Estimated by a model fitted to DFT

Formula; Theory; Work of separation per unit area [J/m^2]
orthorhombic Ag3PS4 (100) on top of tetragonal Ca4Sb2O (001); estimated r2SCAN+rVV10; 0.88
Fm-3m Ir2P(110) on Pm-3m ScAl3(111); estimated r2SCAN+rVV10; 3.86
cubic Tl2PtCl6 (111) on top of tetragonal LaOF (101); estimated r2SCAN+rVV10; 0.54
P-62m CaAgP(10-10) on F-43m AlAs(111)B; estimated r2SCAN+rVV10; 2